Estimates from a network trained on simulations for real and hypothetical materials (not simulated directly)

When Sr5BiGa4 (P4/mmm) is calculated with ML-r2SCAN, the D(EF) is 0.466 per eV per atom.